Surrogate-model predictions

[ML-estimated r²SCAN] zinc blende cadmium telluride, interstitial Be (Be_{i}) diffusion, doubly positive: migration barrier = 0.61 eV
[ML-HSE] alpha-quartz silica (space group P3221, #154), Ba substitutional on Si next to a Nb substitutional on Si (remark: shallow levels aren't counted): (2−/3−) thermodynamic transition level above the valence band edge = 7.44 eV
[ML-predicted r²SCAN] bixbyite indium(III) oxide, interstitial Zr (Zr_{i}) diffusion, doubly positive: migration barrier = 1.92 eV
[estimated r²SCAN] bcc niobium, Ru–vacancy pair moving on the Nb sublattice: migration barrier = 1.58 eV
[ML-predicted HSE] cubic scandia (space group Ia-3, #206), Sb substitutional on Sc next to a Te substitutional on O (remark: shallow levels aren't counted): (6+/4+) thermodynamic transition level above the valence band edge = 0.51 eV
[estimated HSE] alpha-aluminum oxide, Ge substitutional on Al next to a Sn substitutional on Al (remark: shallow levels aren't counted): (2−/4−) thermodynamic transition level above the valence band edge = 7.93 eV
[estimated HSE] monoclinic zirconium dioxide (space group P21/c, #14), Ba substitutional on Zr next to interstitial Mn: association energy (Ba_{Zr}^{2-} + Mn_{i}^{0} -> (Ba_{Zr}-Mn_{i})^{2-}, > 0 is attractive) = 0.31 eV
[ML-HSE] diamond cubic silicon, substitutional S next to interstitial Na: association energy (S_{Si}^{0} + Na_{i}^{1+} -> (S_{Si}-Na_{i})^{1+}, > 0 is attractive) = 0.68 eV